Machine-learning estimates, not calculations

| Crystal | Space group | Case | Theory | Remark | Result |
|---|---|---|---|---|---|
| zinc-blende GaSb | F-43m | Ta on Ga's site next to interstitial C | surrogate HSE06 | shallow levels aren't counted | (−2/0) charge transition level above the VBM 0.69 eV |
| hexagonal lanthanum sesquioxide | P3̄m1, no. 164 | Al atom occupying a La lattice site next to a Ba atom occupying a La lattice site | ML-predicted HSE06 | - | binding energy for E_F at midgap (positive means attraction) 0.28 eV |
| zinc-blende gallium monophosphide | - | Cd atom occupying a Ga lattice site next to a Nb atom occupying a Ga lattice site | surrogate HSE06 | shallow levels aren't counted | (0/+1) charge transition level above the VBM 0.89 eV |
| monoclinic zirconium(IV) oxide | P2₁/c, no. 14 | zirconium divacancy | ML-predicted HSE06 | - | binding energy for V_{Zr} (q = -2) + V_{Zr} (q = -1) -> (V_{Zr}–V_{Zr}) (q = -3) (positive means attraction) 1.4 eV |
| monoclinic hafnium(IV) oxide | P2₁/c, no. 14 | vacancy on the O sublattice next to a Mn interstitial | ML-predicted HSE06 | shallow levels aren't counted | (−2/−1) charge transition level above the VBM 5.35 eV |
| beta-gallium sesquioxide | - | N atom occupying an O lattice site next to a Sn atom occupying a Ga lattice site | surrogate HSE06 | - | binding energy for N_{O} (q = 0) + Sn_{Ga} (q = +1) -> (N_{O}–Sn_{Ga}) (q = +1) (positive means attraction) -0.01 eV |
| aluminum(III) oxide | R3̄c, no. 167 | W interstitial migration, corundum, charge state +3 | estimated r²SCAN | - | migration barrier 3.63 eV |
| B4 zinc monoxide | - | Be atom occupying a Zn lattice site next to a Ni interstitial | surrogate HSE06 | shallow levels aren't counted | (0/+1) charge transition level above the VBM 2.33 eV |
| rutile tin(IV) oxide | P4₂/mnm, no. 136 | Ge atom occupying a Sn lattice site next to an In atom occupying a Sn lattice site | ML-estimated HSE06 | - | binding energy for Ge_{Sn} (q = 0) + In_{Sn} (q = -1) -> (Ge_{Sn}–In_{Sn}) (q = -1) (positive means attraction) 0.07 eV |
| zinc-blende CdTe | F-43m | interstitial Cl next to interstitial F | estimated HSE06 | shallow levels aren't counted | (−2/0) charge transition level above the VBM 0.93 eV |
| zinc-blende ZnS | F4̄3m, no. 216 | Cl atom occupying a S lattice site next to a Sn atom occupying a Zn lattice site | estimated HSE06 | - | binding energy for neutral pair from neutral constituents (positive means attraction) 0.69 eV |
| α-gallium mononitride | - | B atom occupying a Ga lattice site next to a Cu interstitial | ML-HSE06 | shallow levels aren't counted | (−1/+1) charge transition level above the VBM 2.97 eV |
| bixbyite diindium trioxide | Ia3̄, no. 206 | Ag atom occupying an In lattice site next to a Mn atom occupying an In lattice site | ML-estimated HSE06 | shallow levels aren't counted | (−1/0) charge transition level above the VBM 1.42 eV |
| diamond cubic elemental silicon | Fd3̄m, no. 227 | Pd at a substitutional site next to a vanadium interstitial | ML-predicted HSE06 | shallow levels aren't counted | (+1/+2) charge transition level above the VBM 0.04 eV |
| zinc-blende ZnSe | - | Ca atom occupying a Zn lattice site next to a Zr atom occupying a Zn lattice site | ML-HSE06 | - | binding energy for Ca_{Zn} (q = 0) + Zr_{Zn} (q = +1) -> (Ca_{Zn}–Zr_{Zn}) (q = +1) (positive means attraction) 0.09 eV |
| diamond (carbon) | - | Mg at a substitutional site next to an O interstitial | estimated HSE06 | shallow levels aren't counted | (−1/0) charge transition level above the VBM 3.16 eV |
| beta-trisilicon tetranitride | - | Ga atom occupying a Si lattice site next to an O atom occupying a N lattice site | surrogate HSE06 | - | binding energy for neutral pair from neutral constituents (positive means attraction) 4.87 eV |
| TiO2 | P42/mnm | Fe migration by the interstitial mechanism, rutile, charge +2 | ML-estimated r²SCAN | - | migration barrier 1.55 eV |
| hafnium zirconate | Pc, no. 7 | Ge atom occupying a Hf lattice site next to a Sc atom occupying a Hf lattice site, ordered mixed crystal | ML-predicted HSE06 | - | binding energy for Ge_{Hf} (q = -2) + Sc_{Hf} (q = -1) -> (Ge_{Hf}–Sc_{Hf}) (q = -3) (positive means attraction) -0.14 eV |
| germanium-I | - | lattice vacancy next to a vanadium interstitial | estimated HSE06 | - | binding energy for V_{Ge} (q = -1) + vanadiumᵢ (q = +2) -> (V_{Ge}–vanadiumᵢ) (q = +1) (positive means attraction) 2.23 eV |
| ceria (ceric oxide) | Fm3̄m, no. 225 | C atom occupying a Ce lattice site next to a Na interstitial | estimated HSE06 | - | binding energy for neutral pair from neutral constituents (positive means attraction) 1.41 eV |
| ZB indium monophosphide | - | C atom occupying a P lattice site next to a Ge atom occupying an In lattice site | ML-predicted HSE06 | - | binding energy for E_F at midgap (positive means attraction) 0.47 eV |
| 2H-moly disulfide | P6₃/mmc, no. 194 | O atom occupying a S lattice site next to a P atom occupying a Mo lattice site | estimated HSE06 | - | binding energy for O_{S} (q = 0) + P_{Mo} (q = -1) -> (O_{S}–P_{Mo}) (q = -1) (positive means attraction) 0.21 eV |
| wurtzite aluminium nitride | P6₃mc, no. 186 | Mo atom occupying an Al lattice site next to a Sr atom occupying an Al lattice site | surrogate HSE06 | shallow levels aren't counted | (+1/+2) charge transition level above the VBM 1.32 eV |
| disilicon dinitride oxide | Cmc2₁, no. 36 | Mn interstitial migration, orthorhombic, charge state +1 | ML-estimated r²SCAN | - | migration barrier 0.35 eV |
| zircon-type hafnium(IV) silicate | - | As atom occupying a Hf lattice site next to a N atom occupying an O lattice site | ML-predicted HSE06 | shallow levels aren't counted | (+4/+6) charge transition level above the VBM 0.32 eV |
| zinc-blende carborundum | - | As atom occupying a Si lattice site next to a Bi atom occupying a Si lattice site | surrogate HSE06 | - | binding energy for E_F at the CBM (positive means attraction) -0.32 eV |
| h-boron nitride | P6₃/mmc, no. 194 | Fe atom occupying a B lattice site next to a Mg atom occupying a B lattice site | ML-HSE06 | - | binding energy for neutral pair from neutral constituents (positive means attraction) 1.16 eV |
| rutile GeO2 | P42/mnm | Sr on Ge's site next to Zr on Ge's site | ML-predicted HSE06 | shallow levels aren't counted | (+1/+2) charge transition level above the VBM 0.16 eV |